Values estimated by a neural network for real and hypothetical materials (not first-principles results)

In0.875Al0.125As/GaSb on InAs(001) was studied in ML-HSE06 + spin-orbit coupling (remark: this method failed a lab check), where its CBO (GaSb − In<sub>0.875</sub>Al<sub>0.125</sub>As) equals 0.75 eV.
In0.125Al0.1875Ga0.6875Sb/Al0.5625Ga0.4375As0.4375Sb0.5625 on InP(001) was studied in ML-HSE06 + spin-orbit coupling (remark: this method failed a lab check), where its CBO (Al<sub>0.5625</sub>Ga<sub>0.4375</sub>As<sub>0.4375</sub>Sb<sub>0.5625</sub> − In<sub>0.125</sub>Al<sub>0.1875</sub>Ga<sub>0.6875</sub>Sb) equals 0.16 eV.
Within ML-HSE06 + spin-orbit coupling, In0.6875Al0.25Ga0.0625As/In0.75Al0.25As0.5P0.5 on GaAs0.0625Sb0.9375(001) (remark: this method failed a lab check) is found to have a CBO (In<sub>0.75</sub>Al<sub>0.25</sub>As<sub>0.5</sub>P<sub>0.5</sub> − In<sub>0.6875</sub>Al<sub>0.25</sub>Ga<sub>0.0625</sub>As) of 0.23 eV.
the ZnCdSe (37.5% Zn)/AlSb interface, pseudomorphic on In<sub>0.625</sub>Ga<sub>0.375</sub>As<sub>0.4375</sub>P<sub>0.5625</sub>(110) was studied in ML-HSE06 + spin-orbit coupling (remark: this method failed a lab check), where its CBO (AlSb − Zn<sub>0.375</sub>Cd<sub>0.625</sub>Se) equals 0.59 eV.
the In<sub>0.3125</sub>Al<sub>0.1875</sub>Ga<sub>0.5</sub>P/InAlAs (12.5% In) interface, pseudomorphic on Ge(001) was studied in ML-HSE06 + spin-orbit coupling (remark: this method failed a lab check), where its CBO (In<sub>0.125</sub>Al<sub>0.875</sub>As − In<sub>0.3125</sub>Al<sub>0.1875</sub>Ga<sub>0.5</sub>P) equals -0.03 eV.
Within ML-HSE06 + spin-orbit coupling, the Sn/ZnMgSe (81.25% Zn) interface, pseudomorphic on Si<sub>0.25</sub>Ge<sub>0.75</sub>(001) (remark: this method failed a lab check) is found to have a CBO (Zn<sub>0.8125</sub>Mg<sub>0.1875</sub>Se − Sn) of 0.06 eV.
Within ML-HSE06 + spin-orbit coupling, AlAs/In0.4375Ga0.5625As0.125Sb0.875 on InP(001) (remark: this method failed a lab check) is found to have a CBO (In<sub>0.4375</sub>Ga<sub>0.5625</sub>As<sub>0.125</sub>Sb<sub>0.875</sub> − AlAs) of 0.01 eV.
the AlSb/In<sub>0.375</sub>Al<sub>0.1875</sub>Ga<sub>0.4375</sub>Sb interface, pseudomorphic on InAs(001) was studied in ML-HSE06 + spin-orbit coupling (remark: this method failed a lab check), where its CBO (In<sub>0.375</sub>Al<sub>0.1875</sub>Ga<sub>0.4375</sub>Sb − AlSb) equals -0.30 eV.
Within ML-HSE06 + spin-orbit coupling, Cd0.1875Mg0.8125S0.3125Se0.6875/AlP on GaAs(001) (remark: this method failed a lab check) is found to have a CBO (AlP − Cd<sub>0.1875</sub>Mg<sub>0.8125</sub>S<sub>0.3125</sub>Se<sub>0.6875</sub>) of -0.33 eV.
Within ML-HSE06 + spin-orbit coupling, the InGaP (75% In)/Cd<sub>0.9375</sub>Mg<sub>0.0625</sub>S<sub>0.875</sub>Te<sub>0.125</sub> interface, pseudomorphic on GaSb(001) (remark: this method failed a lab check) is found to have a CBO (Cd<sub>0.9375</sub>Mg<sub>0.0625</sub>S<sub>0.875</sub>Te<sub>0.125</sub> − In<sub>0.75</sub>Ga<sub>0.25</sub>P) of 0.03 eV.
Within ML-HSE06 + spin-orbit coupling, Al0.0625Ga0.9375N/Mg0.125Zn0.875O on ZnO(10−10) (remark: this method failed a lab check) is found to have a CBO (Mg<sub>0.125</sub>Zn<sub>0.875</sub>O − Al<sub>0.0625</sub>Ga<sub>0.9375</sub>N) of -0.21 eV.
the AlAsP (75% P)/Al<sub>0.5</sub>Ga<sub>0.5</sub>As<sub>0.875</sub>P<sub>0.125</sub> interface, pseudomorphic on GaAs<sub>0.625</sub>P<sub>0.375</sub>(001) was studied in ML-HSE06 + spin-orbit coupling (remark: this method failed a lab check), where its CBO (Al<sub>0.5</sub>Ga<sub>0.5</sub>As<sub>0.875</sub>P<sub>0.125</sub> − AlAs<sub>0.25</sub>P<sub>0.75</sub>) equals 0.48 eV.
Within ML-HSE06 + spin-orbit coupling, the GaAsP (37.5% P)/In<sub>0.0625</sub>Al<sub>0.5625</sub>Ga<sub>0.375</sub>As<sub>0.3125</sub>P<sub>0.6875</sub> interface, pseudomorphic on InP(001) (remark: this method failed a lab check) is found to have a CBO (In<sub>0.0625</sub>Al<sub>0.5625</sub>Ga<sub>0.375</sub>As<sub>0.3125</sub>P<sub>0.6875</sub> − GaAs<sub>0.625</sub>P<sub>0.375</sub>) of 0.08 eV.
the GaSb/InAlSb (50% In) interface, pseudomorphic on In<sub>0.125</sub>Al<sub>0.875</sub>Sb(001) was studied in ML-HSE06 + spin-orbit coupling (remark: this method failed a lab check), where its CBO (In<sub>0.5</sub>Al<sub>0.5</sub>Sb − GaSb) equals 0.51 eV.
the InGaN (18.75% In)/In<sub>0.1875</sub>Al<sub>0.625</sub>Ga<sub>0.1875</sub>N interface, pseudomorphic on Al<sub>0.1875</sub>Ga<sub>0.8125</sub>N(0001) was studied in ML-HSE06 + spin-orbit coupling (remark: this method failed a lab check), where its CBO (In<sub>0.1875</sub>Al<sub>0.625</sub>Ga<sub>0.1875</sub>N − In<sub>0.1875</sub>Ga<sub>0.8125</sub>N) equals 0.69 eV.
Within ML-HSE06 + spin-orbit coupling, the AlGaAs (68.75% Al)/ZnMgSe (75% Zn) interface, pseudomorphic on GaAs(001) (remark: this method failed a lab check) is found to have a CBO (Zn<sub>0.75</sub>Mg<sub>0.25</sub>Se − Al<sub>0.6875</sub>Ga<sub>0.3125</sub>As) of -0.27 eV.
the Al<sub>0.0625</sub>Ga<sub>0.9375</sub>As<sub>0.5625</sub>Sb<sub>0.4375</sub>/InAlSb (25% In) interface, pseudomorphic on GaSb(001) was studied in ML-HSE06 + spin-orbit coupling (remark: this method failed a lab check), where its CBO (In<sub>0.25</sub>Al<sub>0.75</sub>Sb − Al<sub>0.0625</sub>Ga<sub>0.9375</sub>As<sub>0.5625</sub>Sb<sub>0.4375</sub>) equals 0.90 eV.
Within ML-HSE06 + spin-orbit coupling, the AlGaSb (18.75% Al)/GaAsSb (81.25% Sb) interface, pseudomorphic on InP(001) (remark: this method failed a lab check) is found to have a CBO (GaAs<sub>0.1875</sub>Sb<sub>0.8125</sub> − Al<sub>0.1875</sub>Ga<sub>0.8125</sub>Sb) of -0.20 eV.
Zn0.25Cd0.75Se/In0.6875Ga0.3125P on In0.875Ga0.125P(001) was studied in ML-HSE06 + spin-orbit coupling (remark: this method failed a lab check), where its CBO (In<sub>0.6875</sub>Ga<sub>0.3125</sub>P − Zn<sub>0.25</sub>Cd<sub>0.75</sub>Se) equals 0.33 eV.
Within ML-HSE06 + spin-orbit coupling, the SiGe (25% Ge)/SiGe (62.5% Ge) interface, pseudomorphic on Si<sub>0.4375</sub>Ge<sub>0.5625</sub>(001) (remark: this method failed a lab check) is found to have a CBO (Si<sub>0.375</sub>Ge<sub>0.625</sub> − Si<sub>0.75</sub>Ge<sub>0.25</sub>) of 0.36 eV.
Within ML-HSE06 + spin-orbit coupling, the SiGe (9.375% Ge)/Sn interface, pseudomorphic on Si<sub>0.40625</sub>Ge<sub>0.59375</sub>(001) (remark: this method failed a lab check) is found to have a CBO (Sn − Si<sub>0.90625</sub>Ge<sub>0.09375</sub>) of 0.46 eV.
the InAlN (12.5% In)/In<sub>0.25</sub>Al<sub>0.6875</sub>Ga<sub>0.0625</sub>N interface, pseudomorphic on In<sub>0.125</sub>Al<sub>0.875</sub>N(0001) was studied in ML-HSE06 + spin-orbit coupling (remark: this method failed a lab check), where its CBO (In<sub>0.25</sub>Al<sub>0.6875</sub>Ga<sub>0.0625</sub>N − In<sub>0.125</sub>Al<sub>0.875</sub>N) equals -0.62 eV.
the In<sub>0.25</sub>Ga<sub>0.75</sub>As<sub>0.6875</sub>Sb<sub>0.3125</sub>/Zn<sub>0.0625</sub>Cd<sub>0.25</sub>Mg<sub>0.6875</sub>Se interface, pseudomorphic on InP(001) was studied in ML-HSE06 + spin-orbit coupling (remark: this method failed a lab check), where its CBO (Zn<sub>0.0625</sub>Cd<sub>0.25</sub>Mg<sub>0.6875</sub>Se − In<sub>0.25</sub>Ga<sub>0.75</sub>As<sub>0.6875</sub>Sb<sub>0.3125</sub>) equals 0.45 eV.
Within ML-HSE06 + spin-orbit coupling, the InAlP (56.25% In)/SiGe (78.125% Ge) interface, pseudomorphic on InP(001) (remark: this method failed a lab check) is found to have a CBO (Si<sub>0.21875</sub>Ge<sub>0.78125</sub> − In<sub>0.5625</sub>Al<sub>0.4375</sub>P) of -0.43 eV.
Within ML-HSE06 + spin-orbit coupling, the InAlP (68.75% In)/InGaP (56.25% In) interface, pseudomorphic on Si<sub>0.25</sub>Ge<sub>0.75</sub>(001) (remark: this method failed a lab check) is found to have a CBO (In<sub>0.5625</sub>Ga<sub>0.4375</sub>P − In<sub>0.6875</sub>Al<sub>0.3125</sub>P) of -0.15 eV.
the InAlP (50% In)/In<sub>0.3125</sub>Al<sub>0.6875</sub>As<sub>0.5625</sub>Sb<sub>0.4375</sub> interface, pseudomorphic on In<sub>0.0625</sub>Al<sub>0.9375</sub>As(001) was studied in ML-HSE06 + spin-orbit coupling (remark: this method failed a lab check), where its CBO (In<sub>0.3125</sub>Al<sub>0.6875</sub>As<sub>0.5625</sub>Sb<sub>0.4375</sub> − In<sub>0.5</sub>Al<sub>0.5</sub>P) equals 0.09 eV.
Within ML-HSE06 + spin-orbit coupling, the ZnO/In<sub>0.125</sub>Al<sub>0.5</sub>Ga<sub>0.375</sub>N interface, pseudomorphic on GaN(0001) (remark: this method failed a lab check) is found to have a CBO (In<sub>0.125</sub>Al<sub>0.5</sub>Ga<sub>0.375</sub>N − ZnO) of 0.56 eV.
the GaAsSb (93.75% Sb)/AlPSb (75% Sb) interface, pseudomorphic on GaAs(001) was studied in ML-HSE06 + spin-orbit coupling (remark: this method failed a lab check), where its CBO (AlP<sub>0.25</sub>Sb<sub>0.75</sub> − GaAs<sub>0.0625</sub>Sb<sub>0.9375</sub>) equals -0.29 eV.
the In<sub>0.5625</sub>Al<sub>0.1875</sub>Ga<sub>0.25</sub>P/InAsP (75% P) interface, pseudomorphic on InP(001) was studied in ML-HSE06 + spin-orbit coupling (remark: this method failed a lab check), where its CBO (InAs<sub>0.25</sub>P<sub>0.75</sub> − In<sub>0.5625</sub>Al<sub>0.1875</sub>Ga<sub>0.25</sub>P) equals -0.43 eV.
the InGaAs (31.25% In)/InAlAs (18.75% In) interface, pseudomorphic on GaAs(001) was studied in ML-HSE06 + spin-orbit coupling (remark: this method failed a lab check), where its CBO (In<sub>0.1875</sub>Al<sub>0.8125</sub>As − In<sub>0.3125</sub>Ga<sub>0.6875</sub>As) equals 0.46 eV.
In0.125Al0.875P/GaAs0.875P0.125 on AlAs(001) was studied in ML-HSE06 + spin-orbit coupling (remark: this method failed a lab check), where its CBO (GaAs<sub>0.875</sub>P<sub>0.125</sub> − In<sub>0.125</sub>Al<sub>0.875</sub>P) equals 0.24 eV.
the ZnSe/InP interface, pseudomorphic on AlAs(001) was studied in ML-HSE06 + spin-orbit coupling (remark: this method failed a lab check), where its CBO (InP − ZnSe) equals -0.31 eV.